Surrogate-model predictions (not first-principles results).

With ML-r²SCAN+rVV10, we obtain for the GeS monolayer/HfTe2 interface an energy per unit area to separate the interface into unrelaxed slabs of 0.27 J/m².
Calculations on monolayer InSe on HfN(100) with ML-r²SCAN+rVV10 yield an energy per unit area to separate the interface into unrelaxed slabs of 2.21 J/m².
With ML-r²SCAN+rVV10, we obtain for the GeSe monolayer/In(101) interface an energy per unit area to separate the interface into unrelaxed slabs of 0.54 J/m².
Calculations on the ZrS2 monolayer/Ag(110) interface with ML-r²SCAN+rVV10 yield an energy per unit area to separate the interface into unrelaxed slabs of 0.92 J/m².